Approximate values: calculated results with some random noise added.

System: the manganese–vacancy pair moving on the platinum sublattice in Pt (platinum) (Fm-3m, fcc) (remark: In r2SCAN the guest polarises the host, so that the supercell has 16 Bohr magnetons at the lowest form, and 8 at the saddle); functional: approximate r²SCAN; vacancy formation energy E_f: 0.59 eV.
Density functional theory with approximate HSE06 + spin-orbit coupling puts the change in electron Schottky barrier height for As for Si in plane 5 (site 1, with 4 Si as neighbours) at a contact of amorphous Ti0.50Si0.50 on Si, wide sample 1 at about -0.4 eV.
What does approximate HSE06 give for the charge-state transition level (+/0) referenced to the VBM of V(P)–Si(In) in zinc-blende indium phosphide (F-43m)? 0.63 eV.
As for a substitutional Bi impurity (As or P site) at the In₀.₅Ga₀.₅As/InP(001) interface (areal density 1.43 × 10¹⁴ cm⁻²), the E_seg (relative to bulk InP) with approximate HSE06 comes out at about -0.09 eV.
For W Σ11(332) GB + O_i (site 3) + H_W (loose site), approximate r²SCAN (VASP, on a learned potential's structure, coarse mesh) gives the grain boundary segregation energy per defect as -1.1 eV.
In the approximate r²SCAN description of carbon substituted for germanium or silicon at the interface of Si₀.₇₅Ge₀.₂₅ grown on Si(110) (areal density 1.19 × 10¹⁴ cm⁻²) (remark: the alloy is an ordered stand-in), the E_seg (relative to bulk Si₀.₇₅Ge₀.₂₅) is about -0.08 eV.
Result for Ti on Hf's site next to a vacancy of Hf in HfSiO4 (I41/amd), approximate HSE06 level, charge-state transition level (0/2-) referenced to the VBM: about 1.91 eV.
The 3D migration energy E_m (upper bound) for the sodium–vacancy pair moving on the zinc sublattice in ZnO (zinc oxide) (P6₃mc, wurtzite, 3- charge state) (remark: The guest and the vacancy have formal charges of one sign, so they may repel, and be kept together only by the definition), according to approximate r²SCAN, is 1.04 eV.
